Output of a DFT surrogate:

With ML-r2SCAN + SOC, we obtain for CaO<sub>3</sub>Sn (P4/mbm) a conduction spin splitting of 0.0 meV.
Calculations on AlAs<sub>4</sub>Na<sub>2</sub>Rb<sub>7</sub> (P321) with ML-r2SCAN + SOC yield a conduction spin splitting of 0.0 meV.
With ML-r2SCAN + SOC, we obtain for C<sub>2</sub>H<sub>4</sub>Te (P2<sub>1</sub>/c) a conduction spin splitting of 0.0 meV.
Calculations on C<sub>8</sub>H<sub>2</sub>O<sub>4</sub>Br<sub>4</sub> (P2<sub>1</sub>/c) with ML-r2SCAN + SOC yield a conduction spin splitting of 0.0 meV.
Calculations on Cs2SrCaI6 (R-3m) with ML-r2SCAN + SOC yield a conduction spin splitting of 0.0 meV.
With ML-r2SCAN + SOC, we obtain for Cs<sub>3</sub>H<sub>6</sub>NaTl<sub>2</sub> (Pnnm) a conduction spin splitting of 0.0 meV.
Calculations on C<sub>18</sub>H<sub>12</sub>K<sub>2</sub>F<sub>4</sub>N<sub>2</sub> (P-1) with ML-r2SCAN + SOC yield a conduction spin splitting of 0.0 meV.
With ML-r2SCAN + SOC, we obtain for BaO<sub>4</sub>Sr<sub>3</sub> (P-3) a conduction spin splitting of 0.0 meV.
Calculations on AcCl<sub>3</sub>F<sub>2</sub>I<sub>2</sub>Ti (C2/m) with ML-r2SCAN + SOC yield a conduction spin splitting of 0.0 meV.
With ML-r2SCAN + SOC, we obtain for C<sub>12</sub>H<sub>14</sub>N<sub>2</sub>OS (P-1) a conduction spin splitting of 0.0 meV.
With ML-r2SCAN + SOC, we obtain for F<sub>6</sub>H<sub>4</sub>O<sub>4</sub>SbV (P3) a conduction spin splitting of 0.2 meV.
With ML-r2SCAN + SOC, we obtain for Sr3SiN3H (Cmce) a conduction spin splitting of 0.0 meV.
With ML-r2SCAN + SOC, we obtain for Ba<sub>3</sub>I<sub>8</sub>Mg<sub>8</sub>O<sub>8</sub>Sr (Pc) a conduction spin splitting of 0.0 meV.
Calculations on CsLaZnTe3 (Cmcm) with ML-r2SCAN + SOC yield a conduction spin splitting of 0.0 meV.
Calculations on CuSbTe<sub>2</sub> (P6<sub>3</sub>mc) with ML-r2SCAN + SOC yield a conduction spin splitting of 19.7 meV.
With ML-r2SCAN + SOC, we obtain for AuCl<sub>4</sub>P (P2<sub>1</sub>/c) a conduction spin splitting of 0.0 meV.
Calculations on Mg(NH3)2Br2 (Pnma) with ML-r2SCAN + SOC yield a conduction spin splitting of 0.0 meV.
With ML-r2SCAN + SOC, we obtain for AgPN2 (I-42d, #122) a conduction spin splitting of 0.0 meV.
With ML-r2SCAN + SOC, we obtain for CsF<sub>6</sub>K<sub>3</sub>Rb<sub>2</sub> (R-3c) a conduction spin splitting of 0.0 meV.
With ML-r2SCAN + SOC, we obtain for Ag<sub>5</sub>F<sub>6</sub>Li (C2/m) a conduction spin splitting of 0.0 meV.
Calculations on GaGe<sub>2</sub>H<sub>24</sub>N<sub>8</sub>Zn (P-1) with ML-r2SCAN + SOC yield a conduction spin splitting of 0.0 meV.
Calculations on I<sub>3</sub>Li<sub>3</sub>O<sub>18</sub>Pb<sub>2</sub>Sn<sub>4</sub> (P2<sub>1</sub>) with ML-r2SCAN + SOC yield a conduction spin splitting of 2.8 meV.
With ML-r2SCAN + SOC, we obtain for Gd<sub>2</sub>MgO<sub>4</sub> (Cm) a conduction spin splitting of 0.3 meV.
Calculations on InK<sub>3</sub>S<sub>6</sub>Sc<sub>2</sub> (C2/m) with ML-r2SCAN + SOC yield a conduction spin splitting of 0.0 meV.
With ML-r2SCAN + SOC, we obtain for C<sub>5</sub>H<sub>12</sub>Br<sub>3</sub>Cu<sub>2</sub>P (P-1) a conduction spin splitting of 0.0 meV.
With ML-r2SCAN + SOC, we obtain for AuCs<sub>3</sub>KRbSe<sub>5</sub> (P2<sub>1</sub>/c) a conduction spin splitting of 0.0 meV.
With ML-r2SCAN + SOC, we obtain for Na2SnO3 (P1) a conduction spin splitting of 0.0 meV.
Calculations on F<sub>3</sub>NaSr (Pm-3m) with ML-r2SCAN + SOC yield a conduction spin splitting of 0.0 meV.
Calculations on RbNbOBr4 (C2) with ML-r2SCAN + SOC yield a conduction spin splitting of 3.9 meV.
Calculations on BaCu<sub>4</sub>O<sub>4</sub>Sr (C2) with ML-r2SCAN + SOC yield a conduction spin splitting of 0.1 meV.
Calculations on AgBr<sub>6</sub>CsPt (P312) with ML-r2SCAN + SOC yield a conduction spin splitting of 21.3 meV.
With ML-r2SCAN + SOC, we obtain for C12H18NbNO3 (P21) a conduction spin splitting of 0.1 meV.